Values estimated by a neural network for known or invented materials (not simulated directly)

At the ML-r2SCAN+rVV10 with HSE06 band edges level, the Rh(001)/Ta$_{2}$O$_{5}$(110) interface shows an n-type barrier height of 2.04 eV.

According to ML-r2SCAN+rVV10 with HSE06 band edges, the CoAl(110)/TiO2-terminated BaTiO$_{3}$(001) interface has an n-type barrier height of 0.03 eV.

At the ML-r2SCAN+rVV10 with HSE06 band edges level, the Cu(111)/YF$_{3}$(111) interface shows an n-type barrier height of 4.29 eV.

According to ML-r2SCAN+rVV10 with HSE06 band edges, the Ag(111)/NaF(110) interface has an n-type barrier height of 3.86 eV.

At the ML-r2SCAN+rVV10 with HSE06 band edges level, the Mo(110)/Hf-terminated SrHfO$_{3}$(010) interface shows an n-type barrier height of 1.94 eV.

According to ML-r2SCAN+rVV10 with HSE06 band edges, the CuAu(101)/La$_{2}$O$_{3}$(0001) interface has an n-type barrier height of 2.65 eV.

According to ML-r2SCAN+rVV10 with HSE06 band edges, Fe(110) on CaWO4(112) (scheelite structure) has an n-type barrier height of 1.21 eV.

According to ML-r2SCAN+rVV10 with HSE06 band edges, the Ca(111)/YF$_{3}$(001) interface has an n-type barrier height of 2.34 eV.